Estimates, from a fitted model

Columns: ML-estimated bandgap [eV]; ML-estimated incompressibility [GPa]; ML-estimated melting temperature [kelvins]; ML-estimated average atomic volume [Å³]
Cu₀.₁₂Li₀.₈₈FeO₂ 2.02 132 1450 9.61
La2Zr1.9Ir0.1O7 2.99 161 2415 14.06
Sr₃Cd₇GeAs₈ 0.74 52 1283 25.2
CsZn₂Br₃ 4.22 13.4 644 33.2
TiSb₀.₀₄Si₀.₉₆Ru₂ 0.24 253 2333 13.29
MgCr4NiO8 2.82 198 2298 10.22
K₂Pb₂.₉₅Ba₀.₀₅C₃O₉Sn₂ 2.98 32.1 954 17.38
Sn₀.₀₇Mn₀.₉₃S 2.50 63 1546 19.01
BaGd₂Ti₃S₁₀ 0.83 66 1504 21.3
Rb2Ni2AgSeF5 2.97 47.8 1106 16.71
Ga1.65Cu0.3Se2.7 1.84 47.5 1309 23.8
Y₂Ag₄Hg₂O₇ 2.42 93 1397 16.20
Ti₀.₉V₀.₁F₃ 2.35 36.6 1216 14.42
Cd₃Se₂Cl₂ 2.58 35.8 1012 25.9
AgBSe2 2.78 69 929 19.10
Ne₀.₉Eu₀.₁ 10.12 3.66 77.0 20.5
Pt₀.₀₂Rh₁.₉₈O₃ 1.59 242 1658 10.47
Ca3Dy2HfAl2O11 5.88 152 2181 12.13
Nd₂CuB₈O₁₆ 3.57 99 1433 10.47
CsCuSm₂Te₄ 1.02 33.2 1396 33.6
FeRhO₃ 1.35 220 1625 10.18
PbI0.6Cl0.4Br 3.01 23.1 669 31.5
Gd₃NiAlS₇ 1.96 69 1684 20.5
LaZn₂.₈₈Cd₀.₁₂P₃ 0.44 71 1474 20.4
CdTe₂BiBr 1.01 29.3 871 31.7
NaSb(HfS3)2 1.75 35.9 1306 23.1
Tl₂FeGeSe₄ [I4̄] 1.19 28.8 905 26.5
Ba₀.₉Ag₀.₁F₂ 4.45 56 1359 19.10
CsPPbO3.95S0.05 4.07 27.0 1081 18.57
NaY(Te₂S₅)₂ 1.67 21.5 760 26.4
LiSc₅O₈ 5.87 153 2285 11.53
SrHgGeS₄ 3.01 40.7 1172 24.6